Machine-learning estimates, not calculations

With estimated HSE06, we obtain for the Ga_O-Co_i complex in α-Al2O3 a pair binding energy (Ga_O(+5) + Co_i(+2) → Ga_O–Co_i(+7)) of -2.32 eV.

With ML-estimated HSE06, we obtain for the Be_C-Cl_Si complex in 4H-SiC a binding energy (positive if they attract) (Be_C(-2) + Cl_Si(+1) → Be_C–Cl_Si(-1)) of 3.16 eV.

Calculations on zinc at a tungsten site beside tin at a tungsten site in bulk 2H-WSe2 with ML-estimated HSE06 (remark: shallow levels aren't counted) yield a -1/-2 thermodynamic level (from VBM) of 0.7 eV.

Calculations on the interstitial Ca atom with charge +2 in zinc-blende BAs with ML-predicted HSE06 yield a migration barrier of 2.31 eV.

Calculations on the Hf_B-Re_B complex in cubic BN with ML-estimated HSE06 yield a binding energy (positive if they attract) (Fermi level at the valence band's top) of -1.1 eV.

Calculations on Ag on Zr's site next to Ge on Zr's site in monoclinic ZrO2 with ML-estimated HSE06 (remark: shallow levels aren't counted) yield a E(-2/-3) − E_VBM of 2.02 eV.

Calculations on vanadium hopping between interstitial positions in monoclinic HfO$_2$ (q=+2) with estimated DFT-r2SCAN yield a migration barrier of 2.93 eV.

With surrogate HSE06, we obtain for the As_Si-Li_i complex in diamond cubic Si in Fd-3m a binding energy (positive if they attract) (Fermi level at the valence band's top) of -0.47 eV.

Calculations on a complex of Ti at a C site and a Mn_i interstitial in C in Fd-3m with estimated HSE06 yield a binding energy (positive if they attract) (Fermi level at the conduction band's bottom) of 2.39 eV.

Calculations on In at a site normally held by Si adjacent to Sn occupying one Si site in sinoite (Si2N2O) with surrogate HSE06 yield an energy gain upon In_Si(-1) + Sn_Si(0) → In_Si–Sn_Si(-1) of -0.1 eV.

Calculations on K on Ga's site next to a vacancy of O in monoclinic Ga2O3 with estimated HSE06 (remark: shallow levels aren't counted) yield a E(+2/+1) − E_VBM of 0.81 eV.

With ML-HSE06, we obtain for the Ga_O-Mn_Zn pair in wurtzite ZnO a binding energy for Ga_O(+1) + Mn_Zn(0) + e⁻ → Ga_O–Mn_Zn(0) of 1.6 eV.